| Formula | Space group | System | Theory | Remark | Result |
|---|---|---|---|---|---|
| monolayer GaTe on RuO2(110) | - | - | ML-r²SCAN+rVV10 with HSE06 band edges | this method failed a lab check | Φ_Bn 1.4 eV |
| BaLaTbMgO5 | P-42m | - | ML-HSE06 | - | electronic dielectric constant 3.9 |
| TiMnBa2Se5 | Cmc2_1, #36 | - | ML-r²SCAN+rVV10 | - | bulk modulus 40 GPa |
| VHfLaO6 | Cmm2, #35 | - | ML-r²SCAN | - | CBM effective mass 5 m0 |
| CsMg(BF4)3 | Pmc21 | - | ML-r²SCAN | without LO-TO splitting | highest optical phonon frequency at Γ 1256 cm^-1 |
| Ni4CoInTh3O13 | P2_1, #4 | - | ML-r²SCAN+U and HSE06 | - | total (electronic + ionic) dielectric constant 18 |
| TaIr4Si2 | P42/mnm | (211) surface | ML-r²SCAN | - | workfunction 5.0 eV |
| GaP6N11 | Cm, #8 | P-on-Ga antisite defect, at the defect's most favorable μ limit | ML-r²SCAN with HSE06 band edges | further charges may be stable | defect formation energy at mid-gap 1.8 eV |